# Neural-network predictions for real and hypothetical materials

CaF2 (111) [Fm-3m]/Pr2O2S (0001) [P-3m1]
functional: ML-r2SCAN+rVV10
minimum interfacial distance: 2.35 angstrom

CuS2 (100) [Pa-3]/GaSb (111)A [F-43m]
functional: ML-r2SCAN+rVV10
minimum interfacial distance: 2.31 angstrom

SrY2O4 (001) [Pnma]/Ca2V2O7 (101) [P-1]
functional: ML-r2SCAN+rVV10
minimum interfacial distance: 2.07 angstrom

Pt (111) [Fm-3m]/LaS (100) [Fm-3m]
functional: ML-r2SCAN+rVV10
minimum interfacial distance: 2.72 angstrom

P4/nmm Ba2OTe(001) on P42/nmc ZrO2(100), fit 4
functional: ML-r2SCAN+rVV10
minimum interfacial distance: 2.78 angstrom

Fm-3m Au(110) on Fm-3m SrO(100)
functional: ML-r2SCAN+rVV10
minimum interfacial distance: 2.29 angstrom

B6P (0001) [R-3m]/In2Si2O7 (010) [C2/m]
functional: ML-r2SCAN+rVV10
minimum interfacial distance: 1.48 angstrom

GaGeTe (0001) [R-3m]/YSi (010) [Cmcm]
functional: ML-r2SCAN+rVV10
minimum interfacial distance: 3.15 angstrom

P-6m2 WC(10-11) on P42/mnm MgF2(110)
functional: ML-r2SCAN+rVV10
minimum interfacial distance: 2.16 angstrom

Ia-3 Gd2O3(110) on C2/c LuNbO4(010)
functional: ML-r2SCAN+rVV10
minimum interfacial distance: 2.17 angstrom

TaN (10-10) [P-6m2]/GaF3 (11-20) [R-3c], fit 3
functional: ML-r2SCAN+rVV10
minimum interfacial distance: 2.06 angstrom

MgS (100) [Fm-3m]/Sr3V2O8 (01-12) [R-3m]
functional: ML-r2SCAN+rVV10
minimum interfacial distance: 2.03 angstrom

P42/mnm MgF2(110) on P-3m1 Sm2O2S(0001)
functional: ML-r2SCAN+rVV10
minimum interfacial distance: 2.00 angstrom

Fm-3m PbSe(100) on P42/nmc HfO2(001)
functional: ML-r2SCAN+rVV10
minimum interfacial distance: 2.66 angstrom

NiAl (110) [Pm-3m]/AlInP2 (100) [P-4m2] [zincblende (110)], fit 3
functional: ML-r2SCAN+rVV10
minimum interfacial distance: 2.29 angstrom

AlB2 (10-11) [P6/mmm]/BaSiO3 (001) [P212121]
functional: ML-r2SCAN+rVV10
minimum interfacial distance: 1.68 angstrom

V3S (110) [I-42m]/OsP2 (101) [Pnnm]
functional: ML-r2SCAN+rVV10
minimum interfacial distance: 2.32 angstrom

P213 PtAl(110) on Ia-3 Lu2O3(110)
functional: ML-r2SCAN+rVV10
minimum interfacial distance: 1.75 angstrom

Co2Si (001) [Pnma]/Cs2S (001) [Pnma]
functional: ML-r2SCAN+rVV10
minimum interfacial distance: 2.16 angstrom

P63/m Si3N4(10-10) on Fd-3m La2Hf2O7(110)
functional: ML-r2SCAN+rVV10
minimum interfacial distance: 1.64 angstrom

Bi3Se4 (0001) [R-3m]/Ti3Al (0001) [P63/mmc]
functional: ML-r2SCAN+rVV10
minimum interfacial distance: 2.49 angstrom

Cmcm TaB(010) on P-6m2 NbN(10-10), fit 2
functional: ML-r2SCAN+rVV10
minimum interfacial distance: 2.00 angstrom

SrCuAs (10-12) [P63/mmc]/MgGeO3 (110) [C2/c]
functional: ML-r2SCAN+rVV10
minimum interfacial distance: 2.12 angstrom

Pnma MoO3(100) on F-43m AlAs(100)
functional: ML-r2SCAN+rVV10
minimum interfacial distance: 1.75 angstrom

Rb2Se (111) [Fm-3m]/LuPO4 (100) [I41/amd]
functional: ML-r2SCAN+rVV10
minimum interfacial distance: 2.76 angstrom

C2/m NbTe2(20-1) on P-43m Cu3TaS4(110), fit 2
functional: ML-r2SCAN+rVV10
minimum interfacial distance: 2.52 angstrom

Ba3GeO (010) [Pnma]/CdCN2 (01-12) [R-3m]
functional: ML-r2SCAN+rVV10
minimum interfacial distance: 2.20 angstrom

TlSbTe2 (0001) [R-3m]/Cs2HgO2 (101) [I4/mmm]
functional: ML-r2SCAN+rVV10
minimum interfacial distance: 2.45 angstrom

Mg3NF3 (100) [Pm-3m]/MgO (100) [Fm-3m]
functional: ML-r2SCAN+rVV10
minimum interfacial distance: 2.09 angstrom

NbN (100) [Fm-3m]/Rb2ZnCl4 (001) [Pnma]
functional: ML-r2SCAN+rVV10
minimum interfacial distance: 2.77 angstrom

PtS2 (0001) [P-3m1]/Pd2Si (0001) [P-62m]
functional: ML-r2SCAN+rVV10
minimum interfacial distance: 2.30 angstrom

P42/mnm TiO2(110) on Pm-3m TlCl(100), fit 2
functional: ML-r2SCAN+rVV10
minimum interfacial distance: 2.82 angstrom